formula	functional	remark	interface separation energy [J m⁻²]
orthorhombic perovskite barium titanate (010)/copper gallium sulfide (101) interface	ML-r²SCAN+rVV10	this method failed a lab check	0.93
silver(110)/titanium nitride (100) interface	ML-r²SCAN+rVV10	this method failed a lab check	1.31
tungsten disilicide (001)/Mg3NF3(100) interface	ML-r²SCAN+rVV10	this method failed a lab check	1.33
silicon carbide (110) (F-43m)/thallium(0001) interface, coincidence cell 3	ML-r²SCAN+rVV10	this method failed a lab check	1.50